Estimated by a model fitted to DFT

Crystal, Theory, Remark, Work of separation [J/m²]
hexagonal C (0001) on top of RbNdSe2 (10-11), ML-r2SCAN+rVV10, this method failed a lab check: work of separation, 0.2
PtSe2 (0001) on top of TmIn3 (100), ML-r2SCAN+rVV10, -, 1.3
V3B2 (100) on top of BaPd (010), ML-r2SCAN+rVV10, -, 2
Mo (100) on top of cubic CuI (100), ML-r2SCAN+rVV10, this method failed a lab check: work of separation, 1.5
AgMg (110) coating on SnO2 (110), ML-r2SCAN+rVV10, this method failed a lab check: a work of adhesion's change between two substrates, 2
P63/mmc Lu(10-10) on Fm-3m Co(100), ML-r2SCAN+rVV10, -, 3.7
HfB2 (0001) on top of La2BiO2 (103), ML-r2SCAN+rVV10, -, 2.5
Pm-3n Mo3Ga(100) on P4132 Mo3Al2C(100), ML-r2SCAN+rVV10, -, 5.1
YB4 (100) on top of GdTaO4 (010), ML-r2SCAN+rVV10, this method failed a lab check: work of separation, 1.4
Hf (0001) coating on ZrSiO4 (101), ML-r2SCAN+rVV10, this method failed a lab check: a work of adhesion's change between two substrates, 2
Al (111) coating on Sn-terminated CaSnO3 (010), ML-r2SCAN+rVV10, this method failed a lab check: a work of adhesion's change between two substrates, 2.4
Tc (10-11) on top of Ba2PbO4 (001), ML-r2SCAN+rVV10, this method failed a lab check: work of separation, 2.5